Surrogate-model predictions

- alpha-Al2O3 in R-3c, nearest-neighbor pair of a C_i interstitial and lithium in place of one aluminum atom: ML-estimated HSE06 stabilization energy of the pair in Li_Al(-2) + C_i(-2) → Li_Al–C_i(-4) -1.12 eV
- quartz-type GeO2, scandium replacing a germanium atom next to an iron atom at an interstitial site: ML-predicted HSE06 binding energy of the complex formed via Sc_Ge(0) + Fe_i(+2) → Sc_Ge–Fe_i(+2) 1.09 eV
- monoclinic HfO2 in P21/c, Mn_i defect and an interstitial O atom on neighbouring sites: ML-predicted HSE06 binding energy for Mn_i(-1) + O_i(-2) → Mn_i–O_i(-3) -0.03 eV
- In0.5Ga0.5As, with In and Ga in alternate (001) planes (the real alloy is mostly random), complex of a Si atom occupying a Ga site and Zn in place of one In atom: ML-HSE06 binding energy when E_F lies at the conduction band's bottom 0.29 eV
- β-Ga2O3, 1NN complex of Mo substituting for Ga with one F atom in place of a host O atom: estimated HSE06 energy gain upon F_O(+1) + Mo_Ga(+1) → F_O–Mo_Ga(+2) -0.49 eV
- zinc-blende InP, lithium interstitial beside an indium vacancy: ML-HSE06 binding energy (positive if they attract) (v_In(0) + Li_i(+1) → v_In–Li_i(+1)) 0.28 eV
- monoclinic ZrO2 in P21/c, W_Zr-Be_i complex: surrogate HSE06 reaction energy gain for W_Zr(0) + Be_i(0) → W_Zr–Be_i(0) 0.48 eV
- hafnon, HfSiO4, complex of carbon replacing a silicon atom and a zirconium atom occupying a silicon site: ML-HSE06 binding energy for C_Si(+1) + Zr_Si(0) → C_Si–Zr_Si(+1) 0.62 eV